Within ML-r²SCAN with HSE06 band edges, substitutional La on the Ca site in CaFe2O4-type CaCo₂O₄ (at the allowed chemical potentials that minimize its formation energy) (remark: further charges may be stable) is found to have a formation energy with Fermi level in mid gap of 1.33 eV.

Within ML-r²SCAN, the (10-1) surface of K2(AsO2)(AsO3) (P-1) is found to have a surface energy of 0.21 J/m2.

Within ML-r²SCAN+rVV10, a Ti₃C₂Cl₂ contact to ML MoSe₂ is found to have a unrelaxed work of separation of 0.28 J/m².

a Sc₃RuC₄ contact to Ge (100) was studied in ML-r²SCAN with HSE06 band edges (remark: this method failed a lab check), where its electron barrier equals 0.34 eV.

Within ML-r²SCAN with HSE06 band edges, substitutional H on the Si site in Si₃P₄ (P4̄3m) (at the allowed chemical potentials that minimize its formation energy) (remark: further charges may be stable) is found to have a formation energy with Fermi level in mid gap of 1.54 eV.

Within ML-r²SCAN+D4, Y₄AsS₂ (Cmcm) is found to have a shear modulus of 42.2 GPa.

Within ML-r²SCAN+U, a neutral Cd-site vacancy in SrCdCuF₆ (P3̄1c) (Cd-rich) is found to have a defect formation energy of 5.86 eV.

the SrHfO₃–LaScO₃ heterointerface, strained to Sr₀.₅Ca₀.₅ZrO₃ (001) was studied in an ML model of a dielectric-dependent hybrid with spin–orbit coupling (remark: this method failed a lab check), where its hole barrier from the first layer into the second equals -0.55 eV.